Estimates, from a fitted model

# ML-estimated elastic constant C12 [GPa]; ML-estimated thermal conductivity [W/(m K)]; ML-estimated volume per atom [Å³]; ML-estimated highest phonon frequency [cm⁻¹]
cerium thallium chloride CeTl$_3$Cl$_6$ is 13 0.45 31.1 234
Ta-Mo compound Ta$_{0.3}$Mo$_{0.7}$ is 160 110 16.26 272
Sr2LuVO6 is 90 2.8 13.58 831
tetragonal platinum selenide PtSe (No. 131) is 44 11 20.7 284
Si0.93O0.07 is 54 13 19.12 619
tantalum cobalt silicide TaCo$_{10}$Si$_2$ is 160 12 11.36 372
TeBr is 10 1.0 33.5 192
barium vanadium oxide Ba$_6$V$_2$O$_{11}$ is 46 1.4 17.44 837
sodium cadmium fluoride NaCdF$_3$ is 39 2.3 13.73 450
Ti-Ni compound Ti$_{0.73}$Ni$_{1.27}$ is 140 12 12.66 321
Na-Cd-Sn compound Na$_2$Cd$_3$Sn$_2$ is 24 12 25.9 177
MgP$_{0.16}$As$_{1.84}$ is 32 2.3 23.4 370
CrCO is 100 13 9.61 1097
rhombohedral Al$_4$Ge$_3$O$_{12}$ (No. 148) is 100 9 11.36 956
Al-Co-Ag compound Al$_3$CoAg$_6$ is 80 36 15.79 286
aluminum sulfide AlS is 31 12 20.9 478
silver cadmium fluoride AgCdF3 is 58 1.7 14.23 417
ordered Hg$_{0.5}$Cd$_{0.5}$F$_2$ is 70 1.6 13.54 346
titanium niobium aluminum silicide Ti$_{0.982}$Nb$_{0.118}$Al$_{0.27}$Si$_{0.63}$ is 90 12 15.38 467
Li$_2$TeMo$_2$WS$_6$ is 38 3.5 18.31 501
rhombohedral MnMg(CO$_3$)$_2$ (No. 148) is 90 4.7 9.92 1461
V-Ta compound V$_{0.13}$Ta$_{0.87}$ is 150 33 17.58 221
rubidium europium iodide Rb$_3$EuI$_5$ is 5.4 0.80 48.0 119
Sr$_2$Ca$_2$As$_2$O is 26 1.5 24.6 370
tetragonal cadmium nitride CdN$_2$ (No. 92) is 52 5.6 15.41 1603
vanadium titanium nitride V$_{0.9}$Ti$_{0.1}$N is 140 15 9.03 567
potassium rubidium bromide K$_{0.25}$Rb$_{0.75}$Br is 5.6 1.8 39.9 109
potassium nitride K$_{0.04}$N$_{0.96}$ is 3.9 1.5 17.66 2366
Ba$_{0.982}$Zn$_{0.018}$H$_2$O$_2$ is 31 2.5 12.86 3748
hafnium niobium carbide Hf$_{0.9}$Nb$_{0.1}$C$_{0.82}$ is 100 29 13.16 635
CsCoNiI$_2$Cl$_3$ is 13 0.8 30.3 332
rubidium gallium selenide RbGaSe$_2$ is 15 1.5 30.2 273